{"formula": "single-layer α-In₂Se₃ (tetrahedral In down) on a 1T-TaSe₂ electrode", "xc": "ML-r2SCAN+rVV10", "unrelaxed work of adhesion [J/m^2]": 0.2}
{"formula": "single-layer BiOCl on a RuO₂ (110) electrode", "xc": "ML-r2SCAN+rVV10", "unrelaxed work of adhesion [J/m^2]": 0.4}
{"formula": "single-layer MoSe₂ on an Ag (100) electrode", "xc": "ML-r2SCAN+rVV10", "unrelaxed work of adhesion [J/m^2]": 0.8}
{"formula": "single-layer MoS₂ on a TiN (110) electrode", "xc": "ML-r2SCAN+rVV10", "unrelaxed work of adhesion [J/m^2]": 1.3}
{"formula": "single-layer ZrNCl on an AuAl₂ (111) electrode", "xc": "ML-r2SCAN+rVV10", "unrelaxed work of adhesion [J/m^2]": 0.4}
{"formula": "single-layer ZrS₂ on a Cu (111) electrode", "xc": "ML-r2SCAN+rVV10", "unrelaxed work of adhesion [J/m^2]": 1.2}
{"formula": "single-layer PdSe₂ on a Ni (100) electrode", "xc": "ML-r2SCAN+rVV10", "unrelaxed work of adhesion [J/m^2]": 3.4}
{"formula": "single-layer ZrS₂ on a TiC (100) electrode", "xc": "ML-r2SCAN+rVV10", "unrelaxed work of adhesion [J/m^2]": 0.6}
{"formula": "single-layer Bi₂Te₃ on a Bi (011̄2) electrode", "xc": "ML-r2SCAN+rVV10", "unrelaxed work of adhesion [J/m^2]": 0.3}
{"formula": "single-layer WSSe (S side down) on a Ru (101̄1) electrode", "xc": "ML-r2SCAN+rVV10", "unrelaxed work of adhesion [J/m^2]": 1.6}
{"formula": "single-layer MoTe₂ on a PtTe₂ electrode", "xc": "ML-r2SCAN+rVV10", "unrelaxed work of adhesion [J/m^2]": 0.3}
{"formula": "monolayer WSSe (S side down) on NiAl(110)", "xc": "ML-r2SCAN+rVV10", "unrelaxed work of adhesion [J/m^2]": 0.7}
{"formula": "single-layer GeS on an Ir (111) electrode", "xc": "ML-r2SCAN+rVV10", "unrelaxed work of adhesion [J/m^2]": 2.2}
{"formula": "monolayer antimonene on W(111)", "xc": "ML-r2SCAN+rVV10", "unrelaxed work of adhesion [J/m^2]": 4.4}
{"formula": "single-layer phosphorene on a RhTe₂ electrode", "xc": "ML-r2SCAN+rVV10", "unrelaxed work of adhesion [J/m^2]": 0.3}
{"formula": "monolayer ZrSe2 on HfSiS", "xc": "ML-r2SCAN+rVV10", "unrelaxed work of adhesion [J/m^2]": 0.3}
{"formula": "single-layer WSe₂ on a Ti₂CCl₂ electrode", "xc": "ML-r2SCAN+rVV10", "unrelaxed work of adhesion [J/m^2]": 0.3}
{"formula": "monolayer SnS2 on Pt(111)", "xc": "ML-r2SCAN+rVV10", "unrelaxed work of adhesion [J/m^2]": 1.7}
{"formula": "single-layer PtS₂ on a Pd (110) electrode", "xc": "ML-r2SCAN+rVV10", "unrelaxed work of adhesion [J/m^2]": 1.9}
{"formula": "monolayer BiOCl on TiN(100)", "xc": "ML-r2SCAN+rVV10", "unrelaxed work of adhesion [J/m^2]": 0.6}
{"formula": "monolayer WSSe (Se side down) on TaN(110)", "xc": "ML-r2SCAN+rVV10", "unrelaxed work of adhesion [J/m^2]": 1.1}
{"formula": "single-layer SnS on a Zr (0001) electrode", "xc": "ML-r2SCAN+rVV10", "unrelaxed work of adhesion [J/m^2]": 4.7}
{"formula": "single-layer PdSe₂ on a NbSe₂ electrode", "xc": "ML-r2SCAN+rVV10", "unrelaxed work of adhesion [J/m^2]": 0.3}
{"formula": "monolayer BiOCl on Cu(100)", "xc": "ML-r2SCAN+rVV10", "unrelaxed work of adhesion [J/m^2]": 0.5}
{"formula": "single-layer MoSi₂N₄ on a Pb (111) electrode", "xc": "ML-r2SCAN+rVV10", "unrelaxed work of adhesion [J/m^2]": 0.3}
{"formula": "single-layer BiOBr on a Ru (0001) electrode", "xc": "ML-r2SCAN+rVV10", "unrelaxed work of adhesion [J/m^2]": 0.6}
{"formula": "single-layer WS₂ on an Os (101̄0) electrode", "xc": "ML-r2SCAN+rVV10", "unrelaxed work of adhesion [J/m^2]": 1.6}
{"formula": "single-layer SnS on a 1T-TaSe₂ electrode", "xc": "ML-r2SCAN+rVV10", "unrelaxed work of adhesion [J/m^2]": 0.4}
{"formula": "monolayer PtTe2 on IrTe2", "xc": "ML-r2SCAN+rVV10", "unrelaxed work of adhesion [J/m^2]": 0.5}
{"formula": "single-layer GaTe on a ZrN (100) electrode", "xc": "ML-r2SCAN+rVV10", "unrelaxed work of adhesion [J/m^2]": 1.0}
{"formula": "single-layer BiOI on an Ag (111) electrode", "xc": "ML-r2SCAN+rVV10", "unrelaxed work of adhesion [J/m^2]": 0.5}